{"compound": "orthorhombic Sn2ZrO6", "space_group": "Pnnm", "system": "neutral missing O atom, under oxygen-rich conditions", "method": "ML-r2SCAN", "defect formation energy [eV]": 4.61}
{"compound": "rhombohedral InTi2ScO7", "space_group": "R32", "system": "neutral missing O atom, under oxygen-rich conditions", "method": "ML-r2SCAN", "defect formation energy [eV]": 4.81}
{"compound": "tetragonal Mn2O5", "space_group": "P4/n", "system": "neutral missing O atom, under oxygen-rich conditions", "method": "ML-r2SCAN", "defect formation energy [eV]": 0.57}
{"compound": "triclinic ordered SrHf0.75Ti0.25O3", "space_group": "P-1", "system": "neutral missing Hf atom, under hafnium-rich conditions", "method": "ML-r2SCAN", "defect formation energy [eV]": 15.71}
{"compound": "monoclinic ScPbF6", "space_group": "C2/m", "system": "neutral missing Sc atom, under scandium-rich conditions", "method": "ML-r2SCAN+U", "defect formation energy [eV]": 14.75}
{"compound": "hexagonal Cu4Mo4LaSr2", "space_group": "P-6m2", "system": "neutral missing Cu atom, under copper-rich conditions", "method": "ML-r2SCAN", "defect formation energy [eV]": 1.00}
{"compound": "tetragonal V2ZrCaO8", "space_group": "I-4", "system": "neutral missing Ca atom, under calcium-rich conditions", "method": "ML-r2SCAN", "defect formation energy [eV]": 11.41}
{"compound": "hexagonal BaSr6GePd", "space_group": "P6/mmm", "system": "neutral missing Ba atom, under barium-rich conditions", "method": "ML-r2SCAN", "defect formation energy [eV]": 1.11}
{"compound": "cubic ZnAu2Zr", "space_group": "Fm-3m", "system": "neutral missing Zr atom, under zirconium-rich conditions", "method": "ML-r2SCAN", "defect formation energy [eV]": 1.82}
{"compound": "hexagonal In5Rh2", "space_group": "P6_3/mmc", "system": "neutral missing Rh atom, under rhodium-rich conditions", "method": "ML-r2SCAN", "defect formation energy [eV]": 1.28}
{"compound": "GdV3O9", "space_group": "Pnma", "system": "neutral O vacancy, O-rich", "method": "ML-r2SCAN", "defect formation energy [eV]": 3.60}
{"compound": "AgAu5", "space_group": "C2/m", "system": "neutral Au vacancy, Au-rich", "method": "ML-r2SCAN", "defect formation energy [eV]": 0.46}
{"compound": "orthorhombic HMgAl4V6O16", "space_group": "C222_1", "system": "neutral missing O atom, under oxygen-rich conditions", "method": "ML-r2SCAN", "defect formation energy [eV]": 5.86}
{"compound": "tetragonal AlPtZr4", "space_group": "I422", "system": "neutral missing Zr atom, under zirconium-rich conditions", "method": "ML-r2SCAN", "defect formation energy [eV]": 2.53}
{"compound": "tetragonal Ag3CuLa4", "space_group": "P4/mmm", "system": "neutral missing Cu atom, under copper-rich conditions", "method": "ML-r2SCAN", "defect formation energy [eV]": 0.56}
{"compound": "monoclinic ordered AgTe1.5Se0.5", "space_group": "Cc", "system": "neutral missing Ag atom, under silver-rich conditions", "method": "ML-r2SCAN+rVV10", "defect formation energy [eV]": 0.36}
{"compound": "orthorhombic Ni5Mn2Si", "space_group": "Pbam", "system": "neutral missing Mn atom, under manganese-rich conditions", "method": "ML-r2SCAN", "defect formation energy [eV]": 2.01}
{"compound": "rhombohedral InKS2", "space_group": "R-3m", "system": "neutral missing In atom, under indium-rich conditions", "method": "ML-r2SCAN", "defect formation energy [eV]": 5.34}
{"compound": "monoclinic ordered Hg0.5Zn0.5Sb", "space_group": "P2_1/c", "system": "neutral missing Hg atom, under mercury-rich conditions", "method": "ML-r2SCAN", "defect formation energy [eV]": 0.54}
{"compound": "orthorhombic PtSeO4", "space_group": "Cmcm", "system": "neutral missing Pt atom, under platinum-rich conditions", "method": "ML-r2SCAN", "defect formation energy [eV]": 1.19}
{"compound": "WMo2O7", "space_group": "P4/mbm", "system": "neutral O vacancy, O-rich", "method": "ML-r2SCAN", "defect formation energy [eV]": 4.54}
{"compound": "LaIn3(TlO3)4", "space_group": "R32", "system": "neutral O vacancy, O-rich", "method": "ML-r2SCAN", "defect formation energy [eV]": 1.90}
{"compound": "tetragonal HgAg2SiSe4", "space_group": "I-42m", "system": "neutral missing Hg atom, under mercury-rich conditions", "method": "ML-r2SCAN+rVV10", "defect formation energy [eV]": 1.23}
{"compound": "Pa3TlSnO10", "space_group": "P-1", "system": "neutral O vacancy, O-rich", "method": "ML-r2SCAN", "defect formation energy [eV]": 3.94}
{"compound": "tetragonal Pt2BiFe2NbO8", "space_group": "I4/mcm", "system": "neutral missing O atom, under oxygen-rich conditions", "method": "ML-r2SCAN", "defect formation energy [eV]": 3.05}
{"compound": "CaNiAs2O7", "space_group": "P21/c", "system": "neutral As vacancy, As-rich", "method": "ML-r2SCAN+U", "defect formation energy [eV]": 8.05}
{"compound": "monoclinic Al4Ca3Ge2Sb4N2", "space_group": "C2/c", "system": "neutral missing Al atom, under aluminum-rich conditions", "method": "ML-r2SCAN", "defect formation energy [eV]": 2.42}
{"compound": "rhombohedral Hf2TiN2", "space_group": "R-3m", "system": "neutral missing N atom, under nitrogen-rich conditions", "method": "ML-r2SCAN", "defect formation energy [eV]": 3.96}
{"compound": "ScZr5H3", "space_group": "C2/m", "system": "neutral H vacancy, H-rich", "method": "ML-r2SCAN", "defect formation energy [eV]": 1.67}
{"compound": "monoclinic In2HoTbO6", "space_group": "P2_1/m", "system": "neutral missing In atom, under indium-rich conditions", "method": "ML-r2SCAN", "defect formation energy [eV]": 8.01}
{"compound": "monoclinic FeGaMn3Li2N3", "space_group": "Pm", "system": "neutral missing Mn atom, under manganese-rich conditions", "method": "ML-r2SCAN", "defect formation energy [eV]": 1.44}
{"compound": "KBaMn3As3", "space_group": "P4/nmm", "system": "neutral Mn vacancy, Mn-rich", "method": "ML-r2SCAN+rVV10", "defect formation energy [eV]": 1.52}